Crystal & Symmetry & System & Theory & Remark & Result \\
\hline
ZnCu4Se7 & P3m1 & - & ML-HSE06 & - & estimated band gap 0.00 eV \\
spinel magnesium orthogermanate & - & Al dopant on a Ge site (Al$_\text{Ge}$) & ML-r²SCAN with HSE06 band edges & further charges may be stable & transition level above valence band (0/-1) 1.80 eV \\
bilayer of ThS$_{2}$ & - & - & ML-r²SCAN+rVV10 & this method failed a lab check & work of separation 0.353 J/m² \\
orthorhombic InTe$_{2}$As$_{7}$S$_{10}$ & Pmn2$_{1}$, No. 31 & - & ML-r²SCAN+rVV10 & without LO-TO splitting & top optical phonon 377 cm-1 \\
amorphous silicon-selenium-sulfur (25 at.% Si, 59 at.% Se and 16 at.% S) & - & - & ML-r²SCAN+rVV10 & a learned potential made the glass & Young's modulus 11.3 GPa \\
Sn impurity in Cu at T = 650 K & - & - & ML-r²SCAN & - & free energy of segregation to grain boundaries -0.61 eV \\
monoclinic SrMnPd (110) & C2/c, No. 15 & - & ML-r²SCAN & - & work function 2.43 eV \\
film of gold(111) on tungsten trioxide (001) & - & - & ML-r²SCAN+rVV10 & this method failed a lab check & work of separation 0.44 J/m² \\